Neural-network predictions for materials that may not exist:

## RbInTe2 (I-42d)
ML-r²SCAN+rVV10 results
lattice contribution to the thermal conductivity at 300 K (directional average, single isotope per element, r2SCAN + BTE): 0.4 W/m-K

## erbium orthoborate (P3), temperature: 300
ML-r²SCAN results
lattice contribution to the thermal conductivity at 300 K (directional average, single isotope per element, r2SCAN + BTE): 4 W/m-K

## CoV3(PO4)6 (P1), temperature: 300
ML-r²SCAN results
lattice contribution to the thermal conductivity at 300 K (directional average, single isotope per element, r2SCAN + BTE): 2.0 W/m-K

## C14H8Cl4K2O5 (C2/c), temp. 300 K
ML-r²SCAN+U results
phonon thermal conductivity of the isotopically pure crystal: 0.9 W/m-K

## germanium disulfide (I4_122), temperature: 300
ML-r²SCAN results
lattice contribution to the thermal conductivity at 300 K (directional average, single isotope per element, r2SCAN + BTE): 1.9 W/m-K

## ScAlTeO6 (P-31c), at 300 K
ML-r²SCAN+U results
phonon thermal conductivity of the isotopically pure crystal: 14 W/m-K

## Rb2Fe3S4 (Fmmm), temp. 300 K
ML-r²SCAN+rVV10 results
phonon thermal conductivity of the isotopically pure crystal: 2.0 W/m-K

## NiCo2F8 (P1), temp. 300 K
ML-r²SCAN+U results
phonon thermal conductivity of the isotopically pure crystal: 4 W/m-K